Surrogate-model predictions

β-Ga2O3, one Si atom in place of a host O atom in the first coordination shell of the Si_Ga substitutional defect by ML-estimated HSE06 → binding energy with the Fermi level at mid-gap -0.61 eV
silicon, one Cl atom in an interstitial position with Pd substituting for Si as its nearest neighbour by ML-predicted HSE06 → neutral binding energy 1.47 eV
monoclinic ZrO2, F on the O sublattice in the first coordination shell of In occupying one Zr site by ML-estimated HSE06 → pair binding energy (F_O(0) + In_Zr(-1) + e⁻ → F_O–In_Zr(-2)) 0.75 eV
hexagonal La2O3, 1NN complex of substitutional Sr on the La site with substitutional Ca on the La site by ML-HSE06 → binding energy (positive if they attract) (Ca_La(-1) + Sr_La(-1) → Ca_La–Sr_La(-2)) -0.05 eV
zinc-blende gallium(III) arsenide, defect pair of vanadium at an interstitial site and an Y-for-Ga substitution by estimated HSE → binding energy (positive if they attract) (Y_Ga(0) + vanadium_i(+1) → Y_Ga–vanadium_i(+1)) 0.26 eV
wurtzite GaN (P63mc), Ge_Ga-Se_N complex by ML-predicted HSE06 → binding energy (positive if they attract) (Fermi level at the conduction band's bottom) -0.7 eV
zinc-blende InP (F-43m), first-neighbour pair formed by the Li_i defect and one O atom in place of a host P atom by ML-predicted HSE06 → binding energy evaluated at mid-gap -0.16 eV
polar orthorhombic HfO2, Ca_Hf-Sn_Hf complex by ML-estimated HSE06 → energy lowering upon pairing, Ca_Hf(0) + Sn_Hf(0) → Ca_Hf–Sn_Hf(0) 0.37 eV
2H-WS2 (P63/mmc), Si at a W site beside a Be_W substitution by surrogate HSE06 → binding energy for E_F pinned at the valence band's top 0.68 eV
β-Si3N4, O_N-Sr_Si complex by ML-HSE06 → complex binding energy, O_N(+1) + Sr_Si(0) → O_N–Sr_Si(+1) 1.83 eV
rutile TiO2 (P42/mnm), Fe_Ti-Ni_Ti pair by ML-estimated HSE06 → pair binding energy at total charge -1 0.17 eV
4H-SiC, Mg at a site normally held by Si as a nearest neighbour of N at an interstitial site by ML-estimated HSE06 → charge-neutral pair binding energy 2.4 eV